Compound	Symmetry	Method	α_dir(589 nm) [per μm]
SnCrSr2O6	C2/m	ML-r2SCAN+U shifted to the HSE06 gap	0
W3S7	P2	ML-r2SCAN+rVV10 shifted to the HSE06 gap	1
NbON	C2/m	ML-r2SCAN shifted to the HSE06 gap	0
WZrNa2N4	I-4	ML-r2SCAN shifted to the HSE06 gap	0